Neural-network predictions:

[ML-r2SCAN meta-GGA] film of TiAl3 on α-Ga2O3(0001): interface energy = -3.33 J/m²
[ML-r2SCAN meta-GGA] PdGe on BAs(001): interface energy = 0.80 J/m²
[ML-r2SCAN meta-GGA] CaAg on GaSb(001): interface energy = -1.15 J/m²
[ML-r2SCAN meta-GGA] film of Zn on SiGe(001): interface energy = 0.78 J/m²